Approximate values: calculated results with some random noise added.

The approximate HSE data give the complex binding energy (neutral defects, energy cost of separating the pair) for the vacancy-Si pair (V_{P}–Si_{Ga}) in GaP (gallium(III) phosphide) (remark: Si_Ga–v_P can rearrange into a lower defect; v_P can rearrange into a lower defect) as 1.33 eV.
Next is P in place of Ge or Si at the interface of Si0.5Ge0.5 on Si(001) (1.69×10¹⁴ per cm²) (remark: the alloy is an ordered stand-in), where approximate HSE puts the interfacial segregation energy relative to bulk Si0.5Ge0.5 at about -0.2 eV.
Estimated ε(1+/0) − Ev for the P-B pair (P_{Si}–B_{Si}) in 3C-carborundum (F-43m) (remark: at or just beyond a band edge in HSE06) (approximate r²SCAN): about 0.38 eV.
The approximate HSE data give the energy of the highest saddle point for an impurity jump for vacancy-assisted diffusion of substitutional As on Si sites in Si (elemental silicon) (q=0, unpaired electrons: 1) as about 1.59 eV.
The average segregation energy per defect obtained with approximate r²SCAN (Ansatz, on a learned potential's structure, mesh ang: 32) for the Ru(11-24) GB with C_i at site 2 is about -1.39 eV.
Approximate HSE predicts the complex binding energy (neutral defects, energy cost of separating the pair) for the C-C pair (C_{N}–C_{N}) in h-boron nitride (P63/mmc) to be -0.31 eV.
Density functional theory with approximate HSE puts the partitioning energy (bulk Al0.5Ga0.5As minus bulk GaAs) for silicon substituted for aluminum or gallium at the interface between Al0.5Ga0.5As and the GaAs(001) substrate (1.56×10¹⁴ cm⁻²) at about 0.08 eV.
In the approximate r²SCAN description of phosphorus substituted for antimony at the interface of InAs grown on GaSb(001) (1.33×10¹⁴ cm⁻²), the shift of the VBO and CBO (InAs − GaSb) is 0.01 eV.
Based on approximate PBE0, the ε(2+/1+) − Ev for the F-Al pair (F_{O}–Al_{Hf}) in monoclinic hafnium dioxide (remark: the host may rearrange around Al_Hf–F_O(+2)) is estimated at about -0.01 eV.
Our approximate r²SCAN estimate of the average segregation energy per defect for the Rh Σ5(210) grain boundary co-doped with one B atom in void 1 and one Si atom in place of Rh at the roomy site is about -0.52 eV.
Note that the approximate r²SCAN minimum computed energy of the pair at 3.84 Å relative to the pair at its shortest separation (total charge -3) for Ca on Hf's site next to N on O's site in monoclinic HfO2 (P21/c) is about -0.34 eV.
With exchange and correlation described by approximate HSE06+SOC, the conduction-band offset (Ge minus Si0.1875Ge0.78125Sn0.03125) for the Si0.1875Ge0.78125Sn0.03125/Ge heterojunction, strained to Ge (001) is about -0.2 eV.
In the approximate HSE description of the N-F pair (N_{O}–F_{O}) in hexagonal lanthanum(III) oxide (remark: a level of F_O(0) may be missing), the complex binding energy (neutral defects, energy cost of separating the pair) is about 3.03 eV.
The approximate HSE06+SOC conduction-band offset (MgS0.6875Se0.3125 minus Hg0.4375Zn0.5625S0.125Se0.875) for Hg0.4375Zn0.5625S0.125Se0.875/MgS0.6875Se0.3125 on Cd0.625Mg0.375S(001) is about 1.6 eV.
As for the Mg-Al pair (Mg_{Ti}–Al_{Ti}) in rutile titania (remark: sensitive to the host's soft mode), the metastable ε(1-/2-) − Ev with approximate r²SCAN comes out at about -0.42 eV.
Entry for the interface between PdH and β-Ga2O3(001) (remark: this method failed its lab check): approximate r²SCAN with HSE06 band edges n-type SBH = 0.42 eV.
